Formula  Space group  Method  Reflectance below the gap
SbMoSe3O14  P1, triclinic  ML-DFT (r2SCAN)  0.095
lomonosovite (Na5Ti2Si2O13P)  -  ML-DFT (r2SCAN)  0.078
Nb2Hf2SrCs4O12  P-1, triclinic  ML-DFT (r2SCAN)  0.107
MgSrSeS  Pmm2, orthorhombic  ML-hybrid DFT (HSE06)  0.130